Formula  Symmetry  Theory  Free-carrier plasma frequency [eV]
tetragonal MnFeSb  P4/nmm, No. 129  ML-DFT-r2SCAN  3.34